Task: estimate the ML-r2SCAN result for glassy Zr41Sc34P25 (remark: a learned potential made the glass).
Answer: dens. 4.9 g/cm³

Task: estimate the ML-r2SCAN result for Zr2IrZn (space group Amm2).
Answer: formation energy from the elements -0.6 eV per atom

Q: What does ML-PBEsol give for Nb3V2Ge3 (space group P6_3/mcm)?
A: The bulk modulus K is 192 GPa.

Task: estimate the ML-HSE06 result for K3LiMg3Ti5Br18Cl6 (space group P-1).
Answer: optical dielectric constant 3.3